Surrogate-model predictions

Q: What does surrogate HSE06 give for a vacant Zr site with the Be-on-Zr substitution as its nearest neighbour in Hf0.5Zr0.5O2 in hafnia's polar orthorhombic form, with Hf and Zr in alternate (001) planes (remark: shallow levels aren't counted)?
A: The transition level above valence band (-2/-3) is 1.99 eV.

Q: What does ML-estimated HSE06 give for a F interstitial paired with interstitial Li in monoclinic HfO2 (remark: shallow levels aren't counted)?
A: The energy of the 0/-2 transition below the conduction band bottom is 0.01 eV.

Q: What does estimated HSE06 give for one Zn atom in place of a host Ga atom with one Ta atom in place of a host Ga atom as its nearest neighbour in β-Ga2O3?
A: The charge-conserving binding energy for Ta_Ga(+2) + Zn_Ga(0) → Ta_Ga–Zn_Ga(+2) is 0.33 eV.

Q: What does estimated HSE06 give for mobile interstitial B in charge state +1 in BeO (P63mc) (wurtzite)?
A: The migration barrier is 1.28 eV.

Task: estimate the estimated HSE06 result for a complex of sulfur on the selenium site and a sodium interstitial in 2H-WSe2 (P63/mmc).
Answer: equilibrium binding energy at mid-gap -0.03 eV

Q: What does ML-HSE06 give for a complex of interstitial F and an extra, interstitial N atom in Si-I?
A: The binding energy (Fermi level at the conduction band's bottom) is 1.47 eV.

Task: estimate the estimated HSE06 result for Ge on Zr's site next to interstitial Co in monoclinic ZrO2.
Answer: binding energy at E_F = mid-gap 0.61 eV

Q: What does ML-HSE06 give for the +2 state of Mo_C + V_C complex in SiC (F-43m) (3C)?
A: The hopping barrier for long-range diffusion is 5.88 eV.